Surrogate-model predictions for real and hypothetical materials

[ML-DFT (r2SCAN)] Li4SeO5 (P-1): optical dielectric constant = 3.04
[ML-DFT (r2SCAN)] K2Sr3LiBi3W3O18 (P21/m): r2SCAN-calculated ε_inf = 4.24
[ML-hybrid DFT (HSE06)] CaHg₂Cl₆ (R3̄): optical dielectric constant = 3.29
[ML-HSE06, on the structure from r2SCAN+rVV10] ZnBe3Te4 (P-4m2): HSE06 electronic dielectric constant = 6.90
[ML-PBEsol+U] Sr₄TiPoO₈ (R3̄c): optical dielectric constant = 5.10
[ML-hybrid DFT (HSE06)] Mg₂CdO₃ (Cc): optical dielectric constant = 3.25
[ML-DFT (r2SCAN)] CaMgC₂O₆ (P6₃/mmc): r2SCAN-calculated ε_inf = 2.58
[ML-hybrid DFT (HSE06)] TlTbS₂ (Pm): optical dielectric constant = 6.69
[ML-DFT (r2SCAN)] Cs₈AuTl₃In₅Sb₃ (P6₃): r2SCAN-calculated ε_inf = 8.8
[ML-DFT (r2SCAN)] MgRh₂O₄ (Fd3̄m): optical dielectric constant = 6.11
[ML-DFT (r2SCAN)] RbIO3 (R3m): optical dielectric constant = 3.25
[ML-DFT (r2SCAN)] cubic titanium pyrophosphate (Pa3̄): r2SCAN-calculated ε_inf = 3.37
[ML-DFT (r2SCAN)] ThNCl (P4/nmm): optical dielectric constant = 5.51
[ML-DFT (r2SCAN)] K₇Au₃O₂ (I4/mmm): optical dielectric constant = 4.18
[ML-DFT (r2SCAN)] Cs₃RbNb₄O₁₂ (C2/m): r2SCAN-calculated ε_inf = 3.63
[ML-DFT (r2SCAN)] ZnCO3 (R-3): optical dielectric constant = 3.30
[ML-hybrid DFT (HSE06)] TiRuVO6 (P42nm): optical dielectric constant = 8.5
[ML-hybrid DFT (HSE06)] Li₃LaGd₂Zn₃O₉ (Cmm2): optical dielectric constant = 3.80
[ML-r2SCAN+U and HSE06] Ni₇Sc₂O₁₀ (P1̄): optical dielectric constant = 4.64
[ML-hybrid DFT (HSE06)] Ba6Sn3Se4O5 (I4): optical dielectric constant = 6.15
[ML-r2SCAN+U and HSE06] TaWO₄ (Cmmm): optical dielectric constant = 6.17
[ML-hybrid DFT (HSE06)] BaNi₂Si₂O₇ (C2/c): optical dielectric constant = 3.01
[ML-DFT (r2SCAN)] Rb₂Pb₂Si₂O₇ (P2₁): optical dielectric constant = 3.20
[ML-DFT (r2SCAN)] SrY₂S₂F₄ (P4mm): optical dielectric constant = 4.06